Estimated by a model fitted to DFT

Formula, Space group, Case, Method, Result
w-AlN, -, Mo-on-Al substitution in the first coordination shell of the N vacancy, ML-HSE06, equilibrium binding energy at the valence band's top -2.78 eV
wurtzite GaN, -, first-neighbour pair formed by interstitial F and the I_N substitutional defect, ML-HSE06, fixed-charge binding energy (q = +1) 1.4 eV
wurtzite ZnO, P63mc, carbon at an oxygen site paired with niobium in place of one zinc atom, surrogate HSE06, energy released by the reaction C_O(0) + Nb_Zn(+2) → C_O–Nb_Zn(+2) 1.73 eV
β-Ga2O3, -, complex of molybdenum at a gallium site and the oxygen vacancy, estimated HSE06, E_B (neutral) 0.4 eV
bixbyite Y2O3, -, Be substituting for Y immediately neighbouring the V_O defect, ML-HSE06, binding energy of the pair in charge state -1 0.46 eV
InGaZnO4, P2/m, "Ti at a site normally held by Ga paired with substitutional Li on the Zn site at nearest-neighbour distance, an ordered alloy", ML-estimated HSE06, binding energy (positive if they attract) (Li_Zn(-1) + Ti_Ga(+1) → Li_Zn–Ti_Ga(0)) 0.5 eV
"hafnon, HfSiO4", -, zirconium replacing a hafnium atom next to the oxygen vacancy, ML-predicted HSE06, binding energy of the neutral pair 0.07 eV
rutile GeO2, P42/mnm, first-neighbour pair formed by Be substituting for Ge and Ba at a site normally held by Ge, surrogate HSE06, defect-pair binding energy for Ba_Ge(-2) + Be_Ge(-2) → Ba_Ge–Be_Ge(-4) -0.92 eV
bulk 2H-MoS2, -, Ga on Mo's site next to a vacancy of Mo, surrogate HSE06, binding energy with pair and constituents neutral 1.29 eV
rutile TiO2, -, nearest-neighbor pair of a Cl_i interstitial and Sr substituting for Ti, ML-HSE06, binding energy for Sr_Ti(-2) + Cl_i(0) → Sr_Ti–Cl_i(-2) 0.33 eV
zircon-type ZrSiO4, -, Be substituting for Si with a single O vacancy as its nearest neighbour, surrogate HSE06, fixed-charge binding energy (q = 0) 3.2 eV
α-quartz SiO2, -, Re at a site normally held by Si next to interstitial Na, ML-HSE06, binding energy of the complex formed via Re_Si(+1) + Na_i(+1) → Re_Si–Na_i(+2) -0.91 eV